La$_{3}$CuSnO$_{7}$ (lanthanum copper tin oxide) (#11) / ML-DFT (r2SCAN) / optical dielectric constant 4.47
CaSmNiO3Cl (P4/nmm) / ML-hybrid DFT (HSE06) / optical dielectric constant 3.90